* tetragonal CuMnAs(100) deposited on cubic CaO(100): ML-r²SCAN+rVV10 with HSE06 band edges (remark: this method failed a lab check) Schottky barrier height for electrons 2.27 eV
* hexagonal PdTe(0001) deposited on hexagonal MoTe2(0001): ML-r²SCAN+rVV10 with HSE06 band edges (remark: this method failed a lab check) Schottky barrier height for electrons 0.51 eV
* cubic Cu15Si4(110) deposited on trigonal BaMg2As2(10-11): ML-r²SCAN+rVV10 with HSE06 band edges (remark: this method failed a lab check) Schottky barrier height for electrons 0.54 eV
* trigonal Co2AlSi2(01-11) deposited on orthorhombic ZrO2(110): ML-r²SCAN+rVV10 with HSE06 band edges (remark: this method failed a lab check) Schottky barrier height for electrons 1.41 eV
* cubic Ag(100) deposited on tetragonal Sr3SiO5(101): ML-r²SCAN+rVV10 with HSE06 band edges (remark: this method failed a lab check) Schottky barrier height for electrons 2.81 eV
* cubic LuRh2(111) deposited on rhombohedral ZnPdF6(01-12): ML-r²SCAN+rVV10 with HSE06 band edges (remark: this method failed a lab check) Schottky barrier height for electrons 0.75 eV
* cubic Ag(111) deposited on cubic Mg2Ge(111): ML-r²SCAN+rVV10 with HSE06 band edges (remark: this method failed a lab check) Schottky barrier height for electrons 0.07 eV
* hexagonal Ru(0001) deposited on cubic SrTiO3(110): ML-r²SCAN+rVV10 with HSE06 band edges (remark: this method failed a lab check) Schottky barrier height for electrons 0.20 eV
* cubic Au(100) deposited on cubic ZrOS(110): ML-r²SCAN+rVV10 with HSE06 band edges (remark: this method failed a lab check) Schottky barrier height for electrons 1.33 eV
* hexagonal Ti2AlC(0001) deposited on cubic Ge(110): ML-r²SCAN+rVV10 with HSE06 band edges (remark: this method failed a lab check) Schottky barrier height for electrons 0.56 eV
* cubic ErAs(100) deposited on cubic GaP(110): ML-r²SCAN+rVV10 with HSE06 band edges (remark: this method failed a lab check; 4f levels left out) Schottky barrier height for electrons 1.21 eV
* tetragonal Y2BiO2(001) deposited on cubic YNiBi(100): ML-r²SCAN+rVV10 with HSE06 band edges (remark: this method failed a lab check) Schottky barrier height for electrons 0.18 eV
* tetragonal Ni3P(110) deposited on orthorhombic BaTiO3(010): ML-r²SCAN+rVV10 with HSE06 band edges (remark: this method failed a lab check) Schottky barrier height for electrons 0.24 eV
* Pnma Ni2Ge(100) on P42/nmc ZrO2(001): ML-r²SCAN+rVV10 with HSE06 band edges (remark: this method failed a lab check) Schottky barrier height for electrons 1.25 eV
* Im-3m Ta(100) on R-3c Ga2O3(0001): ML-r²SCAN+rVV10 with HSE06 band edges (remark: this method failed a lab check) Schottky barrier height for electrons 0.50 eV
* cubic TbAs(100) deposited on cubic BeSe(110): ML-r²SCAN+rVV10 with HSE06 band edges (remark: this method failed a lab check; 4f levels left out) Schottky barrier height for electrons 1.35 eV